Task: estimate the ML model of a dielectric-dependent hybrid + SOC result for a LaGaO3/SrSnO3 heterostructure, strained to SrTiO3 (001) (remark: this method failed a lab check).
Answer: VBO (first layer relative to the second layer) 0.66 eV

Q: What does an ML model of a dielectric-dependent hybrid + SOC give for NaTaO3/BaHf0.75Ti0.25O3 on BaSnO3(001) (remark: this method failed a lab check)?
A: The VBO (first layer relative to the second layer) is 0.22 eV.

Q: What does an ML model of a dielectric-dependent hybrid + SOC give for Sr0.5Pb0.5HfO3/Ca0.5Pb0.5SnO3 on SrSnO3(001) (remark: this method failed a lab check)?
A: The VBO (first layer relative to the second layer) is 0.23 eV.

Q: What does an ML model of a dielectric-dependent hybrid + SOC give for YLuO3/SrZrO3 on NdScO3(001) (remark: this method failed a lab check)?
A: The VBO (first layer relative to the second layer) is 1.00 eV.

Task: estimate the ML model of a dielectric-dependent hybrid + SOC result for a CaxPb1−xSnO3 (x = 0.5)/SrSnO3 heterostructure, strained to SrTiO3 (001) (remark: this method failed a lab check).
Answer: VBO (first layer relative to the second layer) 1.60 eV

Task: estimate the ML model of a dielectric-dependent hybrid + SOC result for a Ba0.5Pb0.5Sn0.5Ti0.5O3/NaSbO3 heterostructure, strained to LSAT (001) (remark: this method failed a lab check).
Answer: VBO (first layer relative to the second layer) 1.49 eV

Q: What does an ML model of a dielectric-dependent hybrid + SOC give for a KNbxSb1−xO3 (x = 0.75)/BaxCa1−xSnO3 (x = 0.5) heterostructure, strained to KTaO3 (001) (remark: this method failed a lab check)?
A: The VBO (first layer relative to the second layer) is 0.42 eV.

Q: What does an ML model of a dielectric-dependent hybrid + SOC give for a β-AlGaO3/β-AlInxGa1−xO3 (x = 0.25) heterostructure, strained to β-Al0.25In0.25Ga1.5O3 (−201) (remark: this method failed a lab check)?
A: The VBO (first layer relative to the second layer) is -0.09 eV.

Task: estimate the ML model of a dielectric-dependent hybrid + SOC result for PbHf0.5Ge0.5O3/SrZrO3 on LaScO3(001) (remark: this method failed a lab check).
Answer: VBO (first layer relative to the second layer) 1.21 eV

Q: What does an ML model of a dielectric-dependent hybrid + SOC give for a β-Ga2O3/β-(AlxGa1−x)2O3 (x = 0.75) heterostructure, strained to β-Al2O3 (001) (remark: this method failed a lab check)?
A: The VBO (first layer relative to the second layer) is 0.32 eV.

Q: What does an ML model of a dielectric-dependent hybrid + SOC give for a SrHfxTi1−xO3 (x = 0.25)/PbSnxTi1−xO3 (x = 0.5) heterostructure, strained to PrScO3 (001) (remark: this method failed a lab check)?
A: The VBO (first layer relative to the second layer) is -0.71 eV.

Q: What does an ML model of a dielectric-dependent hybrid + SOC give for a KTaO3/NaTaO3 heterostructure, strained to AgNbO3 (001) (remark: this method failed a lab check)?
A: The VBO (first layer relative to the second layer) is 0.08 eV.

Task: estimate the ML model of a dielectric-dependent hybrid + SOC result for Ca0.5Pb0.5TiO3/AgTaO3 on SrTiO3(001) (remark: this method failed a lab check).
Answer: VBO (first layer relative to the second layer) 0.78 eV

Task: estimate the ML model of a dielectric-dependent hybrid + SOC result for a β-(InxGa1−x)2O3 (x = 0.25)/β-(InxGa1−x)2O3 (x = 0.125) heterostructure, strained to β-Al1.5In0.25Ga0.25O3 (010) (remark: this method failed a lab check).
Answer: VBO (first layer relative to the second layer) 0.10 eV

Q: What does an ML model of a dielectric-dependent hybrid + SOC give for a β-(InxGa1−x)2O3 (x = 0.125)/β-Al0.25In0.25Ga1.5O3 heterostructure, strained to β-Al0.75In0.5Ga0.75O3 (−201) (remark: this method failed a lab check)?
A: The VBO (first layer relative to the second layer) is 0.00 eV.

Task: estimate the ML model of a dielectric-dependent hybrid + SOC result for a β-Al0.25In0.5Ga1.25O3/β-AlGaO3 heterostructure, strained to β-Al0.75Ga1.25O3 (−201) (remark: this method failed a lab check).
Answer: VBO (first layer relative to the second layer) 0.64 eV